{"formula": "Ti2O(0001) (P-3m1) on TmTl(110) (Pm-3m)", "xc": "ML-r2SCAN+rVV10", "remark": "this method failed a lab check", "work of separation [J/m²]": 3.00}
{"formula": "MgIn on Si(111), with segregated H", "xc": "ML-r2SCAN meta-GGA", "interface energy [J/m²]": 0.52}
{"formula": "ML α-In2Se3 (octahedral In down) in contact with Pd(111)", "xc": "ML-r2SCAN+rVV10", "unrelaxed work of separation [J/m²]": 1.64}
{"formula": "fcc Au", "case": "dilute Ru solute", "xc": "ML-r2SCAN meta-GGA", "heat of solution from its element [eV]": 1.41}